- Sr₃InRhO₆ in R3̄c, rhombohedral, N dopant on an O site (N_{O}): ML-DD-RSH-CAM (remark: further charges may be stable) transition level ε(1+/0) measured from the VBM 1.0 eV
- CdIn₄As₄Se in R3m, rhombohedral, As vacancy (V_{As}): ML-HSE06 hybrid DFT (remark: further charges may be stable) transition level ε(1+/0) measured from the VBM 0.4 eV